Surrogate-model predictions

{"compound": "Fm3̄m YSe(100) grown on P6/mmm YSi₂(112̄0)", "method": "ML-predicted r²SCAN+rVV10", "W_sep [J m-2]": 1.33}